Machine-learning estimates for known or invented materials:

Calculations on orthorhombic Sr$_4$LaCrTi$_4$O$_{15}$ (Cmmm, no. 65) with ML-HSE yield an estimated VBM–CBM gap of 2.87 eV.
Calculations on monoclinic Ca$_3$ZrHf$_2$N$_6$ (C2/m, no. 12) with ML-HSE yield an estimated VBM–CBM gap of 1.39 eV.
With ML-HSE, we obtain for tetragonal CaTa$_2$Ti$_4$SnO$_{15}$ (P4/mmm, no. 123) an estimated VBM–CBM gap of 2.16 eV.
With ML-HSE, we obtain for trigonal Cs$_5$F$_4$ (P$\bar{3}$m1, no. 164) an estimated VBM–CBM gap of 0.00 eV.
With ML-DD-r2SCANH with spin-orbit coupling, we obtain for Li2CaMo6Se8 (P1) an estimated VBM–CBM gap of 1.72 eV.
Calculations on orthorhombic BaSbO$_2$I (Cmcm, no. 63) with ML-HSE yield an estimated VBM–CBM gap of 3.68 eV.
With ML-HSE, we obtain for orthorhombic Rb$_2$V$_2$O$_6$·H$_2$O (Pbcm, no. 57) an estimated VBM–CBM gap of 4.76 eV.
With ML-DD-r2SCANH with spin-orbit coupling, we obtain for Ta6GeIr2O20 (R-3m) an estimated VBM–CBM gap of 3.04 eV.
With ML-G0W0 from HSE06 with spin-orbit coupling, we obtain for rhombohedral As$_2$S$_3$ (arsenic(III) sulfide) (R3c, no. 161) an estimated VBM–CBM gap of 3.25 eV.
With ML-HSE, we obtain for orthorhombic ordered SrI$_{1.5}$Cl$_{0.5}$ (Pmm2, no. 25) an estimated VBM–CBM gap of 4.61 eV.
Calculations on cubic Rb$_2$LiInCl$_6$ (Fm$\bar{3}$m, no. 225) with ML-HSE yield an estimated VBM–CBM gap of 4.39 eV.
Calculations on KScI4 (P2_1/c, No. 14) with ML-HSE yield an estimated VBM–CBM gap of 3.35 eV.
Calculations on orthorhombic Mg$_7$Mo$_4$O$_{19}$ (Amm2, no. 38) with ML-HSE yield an estimated VBM–CBM gap of 4.36 eV.
With ML-HSE, we obtain for CdIn2SiP4 (I-42m) an estimated VBM–CBM gap of 2.03 eV.
Calculations on orthorhombic BaSr$_2$Ga$_2$Si$_2$ (Immm, no. 71) with ML-HSE yield an estimated VBM–CBM gap of 0.00 eV.
With ML-HSE, we obtain for orthorhombic Y$_3$Co$_3$Si$_7$ (Amm2, no. 38) an estimated VBM–CBM gap of 0.00 eV.
Calculations on triclinic Ce$_3$Hf$_3$Sn$_2$O$_{16}$ (P$\bar{1}$, no. 2) with ML-HSE yield an estimated VBM–CBM gap of 3.47 eV.
With ML-HSE, we obtain for triclinic Sr$_3$Mg$_2$RuO$_9$ (P1, no. 1) an estimated VBM–CBM gap of 0.94 eV.
Calculations on trigonal PbZrCl$_6$ (P$\bar{3}$1c, no. 163) with ML-HSE yield an estimated VBM–CBM gap of 4.41 eV.
With ML-HSE, we obtain for AgCr2F7 (P-1) an estimated VBM–CBM gap of 3.69 eV.
With ML-HSE, we obtain for Gd4Bi2O9 (P-3m1) an estimated VBM–CBM gap of 3.45 eV.
With ML-HSE, we obtain for orthorhombic ordered OsGa$_{2.5}$Al$_{0.5}$ (Cmm2, no. 35) an estimated VBM–CBM gap of 0.95 eV.
Calculations on tetragonal Sr$_2$NbVO$_6$ (I4$_1$/amd, no. 141) with ML-DD-r2SCANH with spin-orbit coupling yield an estimated VBM–CBM gap of 2.01 eV.
With ML-HSE, we obtain for rhombohedral KMg$_2$Cd$_2$As$_3$ (R$\bar{3}$m, no. 166) an estimated VBM–CBM gap of 0.86 eV.
Calculations on tetragonal ordered K$_{0.5}$Li$_{0.5}$GdO$_2$ (P4/ncc, no. 130) with ML-GW (G0W0 from r2SCAN) yield an estimated VBM–CBM gap of 5.78 eV.
Calculations on triclinic ordered CaZr$_{0.75}$Ti$_{0.25}$O$_3$ (P$\bar{1}$, no. 2) with ML-HSE yield an estimated VBM–CBM gap of 4.62 eV.
Calculations on triclinic Cs$_2$Np$_3$O$_8$(SO$_3$)$_2$ (P$\bar{1}$, no. 2) with ML-HSE yield an estimated VBM–CBM gap of 3.16 eV.
Calculations on Na3VSe4 (P-43m) with ML-HSE yield an estimated VBM–CBM gap of 2.40 eV.
Calculations on tetragonal Cs$_2$AgLaAs$_2$ (P4$_2$/m, no. 84) with ML-HSE06 with spin-orbit coupling yield an estimated VBM–CBM gap of 1.45 eV.
With an ML model of an optimally tuned hybrid with spin-orbit coupling, we obtain for tetragonal ordered Zn$_{0.75}$Hg$_{0.25}$Se$_{0.25}$S$_{0.75}$ (I$\bar{4}$2m, no. 121) an estimated VBM–CBM gap of 2.47 eV.
Calculations on Sr3Ca2Ti6ZnF41 (P-1) with ML-HSE yield an estimated VBM–CBM gap of 1.78 eV.
With ML-HSE, we obtain for monoclinic K$_3$Ag$_3$Nb$_2$S$_8$ (C2/c, no. 15) an estimated VBM–CBM gap of 2.87 eV.